ML-r2SCAN with HSE06's shift gives amorphous Mg0.69La0.31O0.47N0.45 (remark: a learned potential made the glass; this method failed a lab check) a predicted Tauc gap of 2.76 eV.
ML-r2SCAN with HSE06's shift gives amorphous Sn62Ga27In11 oxide (remark: a learned potential made the glass; this method failed a lab check) a predicted Tauc gap of 2.34 eV.
ML-r2SCAN with HSE06's shift predicts that amorphous Si0.5La0.26Zr0.16B0.08O0.97N0.57 (remark: a learned potential made the glass; this method failed a lab check) has a predicted Tauc gap of 3.99 eV.
ML-r2SCAN with HSE06's shift gives amorphous Al2O3-HfO2 (molar ratio 92.3:7.7) (remark: a learned potential made the glass; this method failed a lab check) a predicted Tauc gap of 5.77 eV.
ML-r2SCAN with HSE06's shift gives amorphous ZrO2-SiO2 (molar ratio 87:13) (remark: a learned potential made the glass; this method failed a lab check) a predicted Tauc gap of 5.17 eV.
ML-r2SCAN with HSE06's shift gives amorphous BaO–Ta2O5 (77.3 mol% BaO, 22.7 mol% Ta2O5) (remark: a learned potential made the glass; this method failed a lab check) a predicted Tauc gap of 5.10 eV.
ML-r2SCAN with HSE06's shift gives amorphous Si0.65Sr0.35O0.82N0.55 (remark: a learned potential made the glass; this method failed a lab check) a predicted Tauc gap of 4.85 eV.
ML-r2SCAN with HSE06's shift predicts that amorphous La2O3–Al2O3–Ta2O5 (69 mol% La2O3, 24 mol% Al2O3, 7 mol% Ta2O5) (remark: a learned potential made the glass; this method failed a lab check) has a predicted Tauc gap of 5.20 eV.
ML-r2SCAN with HSE06's shift predicts that amorphous Al26Se74 (remark: a learned potential made the glass; this method failed a lab check) has a predicted Tauc gap of 1.72 eV.
ML-r2SCAN with HSE06's shift predicts that amorphous GeO2–Ga2O3–WO3–ZrO2 (42.1 mol% GeO2, 17 mol% Ga2O3, 24.6 mol% WO3, 16.4 mol% ZrO2) (remark: a learned potential made the glass; this method failed a lab check) has a predicted Tauc gap of 4.44 eV.
ML-r2SCAN with HSE06's shift gives amorphous Ga8Na2Se90 (remark: a learned potential made the glass; this method failed a lab check) a predicted Tauc gap of 1.36 eV.
ML-r2SCAN with HSE06's shift gives amorphous As43Ga37Sr20 (remark: a learned potential made the glass; this method failed a lab check) a predicted Tauc gap of 1.39 eV.